Estimates for ideal, clean interfaces

{"formula": "orthorhombic V6Si5(110)/hexagonal Zr2InN(0001) junction", "xc": "estimated r2SCAN+rVV10", "work of separation [J/m²]": 4.06}
{"formula": "Fm-3m Co(110) on P63mc MgTe(10-10)", "xc": "estimated r2SCAN+rVV10", "remark": "this method failed a lab check: work of separation", "work of separation [J/m²]": 1.28}
{"formula": "Fm-3m Al(100) on R3m NiS(02-21)", "xc": "estimated r2SCAN+rVV10", "work of separation [J/m²]": 2.02}
{"formula": "hexagonal Zr(10-10)/orthorhombic AuSn4(110) junction", "xc": "estimated r2SCAN+rVV10", "work of separation [J/m²]": 2.84}
{"formula": "cubic Al(111)/hexagonal PdTe(0001) junction", "xc": "estimated r2SCAN+rVV10", "work of separation [J/m²]": 2.62}
{"formula": "cubic ZrRu(100)/orthorhombic NiB(110) junction", "xc": "estimated r2SCAN+rVV10", "work of separation [J/m²]": 4.19}
{"formula": "cubic NdMg2(100)/tetragonal Ni3P(110) junction", "xc": "estimated r2SCAN+rVV10", "work of separation [J/m²]": 2.72}
{"formula": "hexagonal NbB2(10-11)/tetragonal NbRu(101) junction", "xc": "estimated r2SCAN+rVV10", "work of separation [J/m²]": 4.29}
{"formula": "tetragonal YSi2(001)/monoclinic InGa3N4(010) [wurtzite (11-20)] junction", "xc": "estimated r2SCAN+rVV10", "remark": "this method failed a lab check: work of separation", "work of separation [J/m²]": 1.99}
{"formula": "hexagonal Lu(10-11)/hexagonal MoTe2(0001) junction", "xc": "estimated r2SCAN+rVV10", "remark": "this method failed a lab check: work of separation", "work of separation [J/m²]": 1.72}
{"formula": "Nb(110)/ZnTiO3(0001) (ilmenite type)", "xc": "estimated r2SCAN+rVV10", "remark": "this method failed a lab check: a work of adhesion's change between two substrates", "work of separation [J/m²]": 1.67}
{"formula": "orthorhombic TiGe2(001)/hexagonal CdSe(0001)A junction", "xc": "estimated r2SCAN+rVV10", "remark": "this method failed a lab check: work of separation", "work of separation [J/m²]": 0.99}
{"formula": "hexagonal Ru(10-10)/tetragonal CuAu(110) junction", "xc": "estimated r2SCAN+rVV10", "work of separation [J/m²]": 3.9}
{"formula": "cubic CoGa(110)/cubic KTaO3(110) junction", "xc": "estimated r2SCAN+rVV10", "remark": "this method failed a lab check: work of separation", "work of separation [J/m²]": 1.03}
{"formula": "P4/mmm PdHg(111) on Fm-3m CdF2(111)", "xc": "estimated r2SCAN+rVV10", "remark": "this method failed a lab check: work of separation", "work of separation [J/m²]": 0.6}
{"formula": "cubic Co2MnSn(100)/cubic IrAs3(100) junction", "xc": "estimated r2SCAN+rVV10", "remark": "this method failed a lab check: work of separation", "work of separation [J/m²]": 3.04}
{"formula": "Cmc21 Zn2PN3(100) on R-3c ScBO3(10-11)", "xc": "estimated r2SCAN+rVV10", "work of separation [J/m²]": 1.12}
{"formula": "Im-3m K(111) on R-3 YI3(0001)", "xc": "estimated r2SCAN+rVV10", "remark": "this method failed a lab check: work of separation", "work of separation [J/m²]": 0.3}
{"formula": "tetragonal Ti4O5(001)/tetragonal Ba2ZrO4(001) junction", "xc": "estimated r2SCAN+rVV10", "remark": "this method failed a lab check: work of separation", "work of separation [J/m²]": 1.29}
{"formula": "hexagonal WC(10-10)/cubic ZnCr2O4(110) junction", "xc": "estimated r2SCAN+rVV10", "remark": "this method failed a lab check: work of separation", "work of separation [J/m²]": 1.46}
{"formula": "P4/mmm Sr2Nb5O9(001) on Immm Na2PtO2(001)", "xc": "estimated r2SCAN+rVV10", "remark": "this method failed a lab check: work of separation", "work of separation [J/m²]": 1.04}
{"formula": "Im-3m Fe(110) on Fd-3m NdMg2(110)", "xc": "estimated r2SCAN+rVV10", "work of separation [J/m²]": 2.89}
{"formula": "tetragonal Nb3B2(100)/cubic Au(100) junction", "xc": "estimated r2SCAN+rVV10", "work of separation [J/m²]": 3.62}
{"formula": "cubic GaP(111)A/rhombohedral Bi2Te2S(0001) junction", "xc": "estimated r2SCAN+rVV10", "work of separation [J/m²]": 0.33}
{"formula": "P-3m1 PtSe2(0001) on Fm-3m Pt(100)", "xc": "estimated r2SCAN+rVV10", "work of separation [J/m²]": 1.85}
{"formula": "hexagonal Sr(10-11)/TiSi2(010) (Fddd) junction", "xc": "estimated r2SCAN+rVV10", "work of separation [J/m²]": 1.88}
{"formula": "Cu(111)/B-terminated Ta2B(001) (CuAl2 type)", "xc": "estimated r2SCAN+rVV10", "remark": "this method has passed no lab check, and failed one on pairs that react", "work of separation [J/m²]": 3.68}
{"formula": "cubic FeCo(110)/orthorhombic TaNi3(001) junction", "xc": "estimated r2SCAN+rVV10", "work of separation [J/m²]": 4.5}
{"formula": "rhombohedral LiPb(11-20)/tetragonal Nb5Si3(110) junction", "xc": "estimated r2SCAN+rVV10", "work of separation [J/m²]": 2.16}
{"formula": "Pm-3m ScAl3(111) on Pm-3m LiTl(111)", "xc": "estimated r2SCAN+rVV10", "work of separation [J/m²]": 1.4}
{"formula": "Fd-3m LiZn(110) on R-3m BaGeF6(01-12)", "xc": "estimated r2SCAN+rVV10", "remark": "this method failed a lab check: work of separation", "work of separation [J/m²]": 0.86}
{"formula": "Ce(111)/Ti-terminated Ti5Si3(10−11) (Mn5Si3 type)", "xc": "estimated r2SCAN+rVV10", "remark": "this method has passed no lab check, and failed one on pairs that react", "work of separation [J/m²]": 2.84}